Surrogate-model predictions for known or invented materials (not simulated directly):

ML-r²SCAN with HSE06's shift predicts that a-Ta0.61Y0.2Al0.19O1.28N0.55 (remark: a learned potential made the glass; this method failed a lab check) has a predicted Tauc band gap of 3.63 eV.